- Pnma Ni<sub>2</sub>Si (001)/I4<sub>1</sub>/amd ZrSiO<sub>4</sub> (110) interface: ML-r2SCAN+rVV10 (remark: this method failed a lab check) work of separation per unit area 1.14 J m-2